ML estimates for possibly hypothetical materials

formula & space group & method & result \\
\hline
Cs2GaIn2Te7Y & I-42m, No. 121 & ML-r2SCAN+rVV10 & mh (∥ ab) 0.77 m_e \\
C7H7BrN2S & Cm, No. 8 & ML-r2SCAN meta-GGA & elastic stiffness constant C13 8 GPa \\